crystal  symmetry  system  theory  E − E_VBM of occupied surface states [eV]
monoclinic ordered K0.75Rb0.25ClO4(001) surface  P2_1/m, #11  -  ML-DFT (r2SCAN)  0.19
monoclinic LiSbO2(100) surface  P2_1/c, #14  -  ML-DFT (r2SCAN)  0.19
orthorhombic Li3SbTe3(100) surface  Pna2_1, #33  -  ML-DFT (r2SCAN)  0.17
orthorhombic Ba2VWN5(110) surface  Cmc2_1, #36  -  ML-DFT (r2SCAN)  0.14
monoclinic BaZnGaF7(11-1) surface  P2/c, #13  -  ML-DFT (r2SCAN)  0.36
AsO(PO4)  C2/c  (001) surface  ML-DFT (r2SCAN)  0.7
LiPa3O8  P-1  (-111) surface  ML-DFT (r2SCAN)  0.23
monoclinic Nd2Be2O5(10-1) surface  C2/c, #15  -  ML-DFT (r2SCAN)  0.22
BaAgSF  P4/nmm  (102) surface  ML-DFT (r2SCAN)  0.32
triclinic GaAlBN3(110) surface  P1, #1  -  ML-DFT (r2SCAN)  0.22
Sr3NiTa2O9  P-3m1  (10-11) surface  ML-DFT (r2SCAN)  0.19
monoclinic aluminum niobate(110) surface  C2/m, #12  -  ML-DFT (r2SCAN)  0.45